Within ML-r2SCAN, UZr2Mg6 [P6/mmm] is found to have a ħω_p of 2.81 eV.
Within ML-r²SCAN with HSE06 band edges, LaH2 on diamond(111) (remark: this method failed a lab check) is found to have an electron injection barrier of 4.10 eV.
Within ML-r²SCAN with HSE06's shift, glassy Ge0.49As0.23Te0.28 (remark: a learned potential made the glass; this method failed a lab check) is found to have a predicted E_g (Tauc) of 0.37 eV.
Within ML-HSE06, a Sr substitutional on Ag in AgF5 [I212121] (remark: further charges may be stable) is found to have an E(+/0) - E_VBM of 0.77 eV.
The carbon–hydrogen anti-site defect pair in C12H8AgN3O5 [P-1] (charge: 0) was studied in ML-r2SCAN, where its energy cost of swapping two nearby atoms equals 1.14 eV.
Within ML-r2SCAN, melt-quenched amorphous Co0.71Nb0.15Hf0.14 (remark: a learned potential made the glass) is found to have an energy of formation from the elements of 0.00 eV/atom.
glassy B0.48Ca0.3Si0.17Al0.05O1.435 was studied in ML-r2SCAN (remark: a learned potential made the glass), where its ε_s equals 6.96.
Cs2ZnSnTe4 [I-42m] was studied in ML-r2SCAN, where its ε_∞ (r2SCAN) equals 6.24.
Within ML-r2SCAN, amorphous Al61Si39 oxynitride with 26% N (remark: a learned potential made the glass) is found to have an ε_s of 7.8.
Within ML-r2SCAN, Cu31O16 [R-3m] is found to have a predicted E_g of 0.00 eV.
A (10-10)-oriented surface of Ca2NiCuAs2 [P-6m2] was studied in ML-r²SCAN+rVV10, where its E_surf equals 1.35 J/m².
A (11-20)-oriented surface of SnNb(PO4)3 [R3c] (from the bulk band edges) was studied in ML-HSE06, where its E_vac − E_VBM equals 11.17 eV.
C24H12Br2O6 [P-1] was studied in ML-r²SCAN+rVV10, where its G equals 6.0 GPa.
Within ML-r²SCAN+rVV10 with HSE06 band edges, VNi3(101) on top of SnTe(100) (remark: this method failed a lab check) is found to have an electron injection barrier of 0.34 eV.
AcMo3(BO3)4 [R32] was studied in ML-HSE06, where its predicted E_g equals 3.96 eV.
Within ML-r²SCAN+rVV10 with HSE06 band edges, Im-3m V(110) on Pm-3m KNiF3(100) (remark: this method failed a lab check) is found to have an electron injection barrier of 2.40 eV.
Within ML-r2SCAN, a (11-2)-oriented surface of Y5Ni2O12 [C2/m] is found to have an E_vac − E_VBM of 5.67 eV.
Within ML-PBEsol, a (11-22)-oriented surface of SiS [P-6m2] is found to have an E_surf of 0.23 J/m².
β-(InxGa1−x)2O3 (x = 0.125)/β-AlInxGa1−xO3 (x = 0.5), pseudomorphic on β-Al0.5Ga1.5O3(001) was studied in an ML model of a dielectric-dependent hybrid with spin–orbit coupling (remark: this method failed a lab check), where its barrier height for holes going from β-In0.25Ga1.75O3 to β-AlIn0.5Ga0.5O3 equals -0.05 eV.
ScIr deposited on CdS(10-10) was studied in ML-r2SCAN, where its γ_int equals -0.22 J/m².
Ca2O3 [Fdd2] was studied in ML-r2SCAN, where its static dielectric constant equals 10.6.
Within ML-r²SCAN+rVV10, glassy Si0.97La0.03O1.985 (remark: a learned potential made the glass) is found to have a material density of 2.35 g/cm³.
Within ML-r²SCAN+rVV10, Li2SrGeTe4 [I-42m] is found to have a conduction-band effective mass of 0.30 m0.
ScNi3B2 [P6/mmm] was studied in ML-r2SCAN, where its predicted E_g equals 0.00 eV.